ML estimates

formula & method & remark & index of refraction at 633 nm \\
\hline
amorphous Sn$_{19.6}$W$_{6.8}$Ge$_{4.7}$O$_{68.9}$ & ML-r2SCAN with HSE06's shift & a learned potential made the glass; this method failed a lab check & 1.99 \\
amorphous Lu$_{40.1}$Zr$_{5}$O$_{24.7}$N$_{30.2}$ & ML-r2SCAN with HSE06's shift & a learned potential made the glass; this method failed a lab check & 2.41 \\
amorphous Hf76Si17Al7 oxynitride with 38% N & ML-r2SCAN with HSE06's shift & a learned potential made the glass; this method failed a lab check & 2.25 \\
amorphous Nb$_{20.3}$Hf$_{7.2}$Pb$_{3.7}$O$_{68.8}$ & ML-r2SCAN with HSE06's shift & a learned potential made the glass; this method failed a lab check & 2.15 \\
amorphous Zn$_{23.2}$Al$_{15.2}$B$_{6.2}$O$_{55.4}$ & ML-r2SCAN with HSE06's shift & a learned potential made the glass; this method failed a lab check & 1.78 \\
amorphous Al$_{25.4}$La$_{9}$Hf$_{4.7}$O$_{60.9}$ & ML-r2SCAN with HSE06's shift & a learned potential made the glass; this method failed a lab check & 1.83 \\
amorphous (Si$_{0.71}$Hf$_{0.29}$)O$_{2}$ & ML-r2SCAN with HSE06's shift & a learned potential made the glass; this method failed a lab check & 1.62 \\
amorphous Al65B35 oxynitride with 9% N & ML-r2SCAN with HSE06's shift & a learned potential made the glass; this method failed a lab check & 1.65 \\
amorphous Sn$_{22.3}$Zr$_{6.5}$Al$_{5.5}$O$_{65.8}$ & ML-r2SCAN with HSE06's shift & a learned potential made the glass; this method failed a lab check & 2.03 \\
amorphous Ta$_{14.1}$La$_{11.7}$Al$_{8.6}$O$_{65.6}$ & ML-r2SCAN with HSE06's shift & a learned potential made the glass; this method failed a lab check & 2.00 \\
amorphous Al$_{37.3}$Hf$_{9.9}$O$_{6.9}$N$_{45.9}$ & ML-r2SCAN with HSE06's shift & a learned potential made the glass; this method failed a lab check & 2.22 \\
amorphous Pd69La17P14 oxide & ML-r2SCAN with HSE06's shift & a learned potential made the glass; this method failed a lab check & 2.09 \\
amorphous Hf$_{22}$Ti$_{6.5}$Al$_{5.8}$O$_{65.7}$ & ML-r2SCAN with HSE06's shift & a learned potential made the glass; this method failed a lab check & 2.10 \\
amorphous W47Al40B13 oxynitride with 58% N & ML-r2SCAN with HSE06's shift & a learned potential made the glass; this method failed a lab check & 2.27 \\
amorphous Ge$_{24.2}$W$_{8.1}$O$_{57.5}$N$_{10.2}$ & ML-r2SCAN with HSE06's shift & a learned potential made the glass; this method failed a lab check & 1.82 \\
amorphous Sr$_{18.1}$Sc$_{7.5}$Nb$_{7.1}$Ti$_{6.7}$O$_{60.6}$ & ML-r2SCAN with HSE06's shift & a learned potential made the glass; this method failed a lab check & 1.97 \\
amorphous Al50Zr26Zn15Hf9 oxide & ML-r2SCAN with HSE06's shift & a learned potential made the glass; this method failed a lab check & 1.91 \\
amorphous La$_{23.6}$Si$_{16.4}$O$_{43.8}$N$_{16.2}$ & ML-r2SCAN with HSE06's shift & a learned potential made the glass; this method failed a lab check & 2.03 \\
amorphous hafnium-silicon (52 at.% Hf and 48 at.% Si, 2.714 g/cc) & ML-r2SCAN with HSE06's shift & a learned potential made the glass; this method failed a lab check & 2.8 \\
amorphous Ba57Ge43 oxynitride with 50% N & ML-r2SCAN with HSE06's shift & a learned potential made the glass; this method failed a lab check & 2.10 \\
amorphous Hf$_{12.8}$Zr$_{7.9}$Ta$_{7.6}$Al$_{4.6}$O$_{67.2}$ & ML-r2SCAN with HSE06's shift & a learned potential made the glass; this method failed a lab check & 2.08 \\
amorphous Hf40Ga38Sn22 oxide & ML-r2SCAN with HSE06's shift & a learned potential made the glass; this method failed a lab check & 2.01 \\
amorphous Hf$_{22.3}$Al$_{8.9}$Ta$_{3.1}$O$_{65.7}$ & ML-r2SCAN with HSE06's shift & a learned potential made the glass; this method failed a lab check & 2.02 \\
amorphous Si52Sc48 oxide & ML-r2SCAN with HSE06's shift & a learned potential made the glass; this method failed a lab check & 1.75 \\
amorphous Sr56P23Al21 oxide & ML-r2SCAN with HSE06's shift & a learned potential made the glass; this method failed a lab check & 1.68 \\
amorphous Zr28La28Ti24Sr20 oxide & ML-r2SCAN with HSE06's shift & a learned potential made the glass; this method failed a lab check & 2.07 \\
amorphous Hf$_{17.3}$Al$_{9}$Sc$_{7.6}$Si$_{2.2}$O$_{63.9}$ & ML-r2SCAN with HSE06's shift & a learned potential made the glass; this method failed a lab check & 1.97 \\
amorphous (Al$_{0.76}$Ga$_{0.24}$)$_{2}$O$_{3}$ & ML-r2SCAN with HSE06's shift & a learned potential made the glass; this method failed a lab check & 1.72 \\
amorphous In$_{24.2}$Mg$_{10.5}$Zn$_{9.2}$O$_{56}$ & ML-r2SCAN with HSE06's shift & a learned potential made the glass; this method failed a lab check & 2.05 \\
amorphous Hf$_{20.5}$Sr$_{6.7}$Al$_{5.6}$La$_{4.5}$O$_{62.8}$ & ML-r2SCAN with HSE06's shift & a learned potential made the glass; this method failed a lab check & 1.95 \\
amorphous Al42Nb37Si21 oxide & ML-r2SCAN with HSE06's shift & a learned potential made the glass; this method failed a lab check & 1.83 \\
amorphous Hf47B29P17Sc7 oxide & ML-r2SCAN with HSE06's shift & a learned potential made the glass; this method failed a lab check & 1.82 \\